Within ML-r2SCAN, amorphous Zr43Al42Si15 oxide (remark: a learned potential made the glass) is found to have a static dielectric constant of 13.5.
Within ML-HSE06+D3, RaWO4 (radium tungsten oxide) (space group I4_1/a) is found to have a predicted band gap of 6.49 eV.
Within ML-r2SCAN, a (301) slab of Ta9SbO25 (space group I-4) (from the bulk band edges) is found to have an ionization energy of 8.04 eV.
amorphous Y55Zr36La9 oxide was studied in ML-r²SCAN+rVV10 (remark: a learned potential made the glass), where its formation energy equals -3.77 eV/atom.
Pnma YCuS2(100) on Fm-3m MgO(100) was studied in ML-r²SCAN+rVV10 with HSE06 band edges, where its valence offset (film less substrate) equals 1.09 eV.
Within ML-r2SCAN, melt-quenched amorphous Al0.67Si0.29Ta0.04O1.69 (remark: a learned potential made the glass) is found to have a predicted gap with tail states of 4.28 eV.
Within an ML model of a dielectric-dependent hybrid with spin–orbit coupling, LaScO3/La0.5Bi0.5LuO3 on KNbO3(001) (remark: this method failed a lab check) is found to have an electron barrier from the first layer into the second of -1.33 eV.
Within ML-r²SCAN with hybrid band edges, amorphous Be0.9Ti0.1O1.1 on InGaAs2 (remark: a learned potential made the glass; this method failed a lab check) is found to have an electron barrier of 2.93 eV.